Estimates only: a machine-learned model predicted what each named method would give, and no value below is a calculation or measurement. Some random noise has been added.

Evaluating the best-site segregation energy for the Al-on-Ge substitution at the junction of TaSi2 and Ge(110) (remark: an idealized interface) with ML-r2SCAN gives -0.78 eV.
For the interface segregation energy (lowest-energy interface site minus semiconductor bulk site) for a single Zr interstitial where Er5Si3 meets Si(111) (remark: an idealized interface), the ML-r2SCAN value is -2.6 eV.
With the ML-r2SCAN functional, the segregation energy (dopant energy at the best interface site minus that inside the semiconductor) for substitutional Se on the Si site at the interface of Mo3Ge on Si(110) (remark: an idealized interface) works out to -2.3 eV.
This section concerns Sb occupying one Si site placed at the WB2-on-Si(111) interface (remark: an idealized interface), whose dopant segregation energy (positive if the dopant prefers the semiconductor interior to every interface site) in ML-r2SCAN is -1.6 eV.
In ML-r2SCAN, the interfacial segregation energy (energy at the preferred interface site, taking the semiconductor interior as zero) associated with an extra Li atom between lattice sites sitting between the La film and the Si(001) surface (remark: an idealized interface) is about -0.33 eV.
For a substitutional Si atom at the buried interface of CoSi-covered Ge(001) (remark: an idealized interface), the segregation energy (negative when the best interface site is more stable than a site inside the semiconductor) expected from ML-r2SCAN is -0.36 eV.
The ML-r2SCAN best-site segregation energy for C on the Si sublattice at the SiGe(110) face beneath a layer of V3Si (remark: an idealized interface) is -0.51 eV.
Question: For substitutional N on the Ge site at the interface between MoNi3 (relaxed from COD 1522820) and Ge(111) (remark: an idealized interface), what is the segregation energy (final minus initial energy as the dopant leaves the semiconductor interior for the best interface site) in ML-r2SCAN? Answer: about -1.2 eV.
For the Pd interstitial at the boundary between Ge(001) and a film of Os (remark: an idealized interface), the bulk-to-interface transfer energy (dopant energy at the best interface site minus that in the semiconductor) expected from ML-r2SCAN is -1.76 eV.
Result for the amorphous Sn0.6Zn0.4O1.6/Si(001) interface with B at a site normally held by Si (remark: an idealized interface; a learned potential made the glass), ML-r2SCAN level, segregation energy (minimum dopant energy over interface sites minus its energy within the semiconductor): about -0.2 eV.
We report the ML-r2SCAN dopant segregation energy for the PdTe/Si(111) interface with W at an interstitial site (remark: an idealized interface) as -1.59 eV.
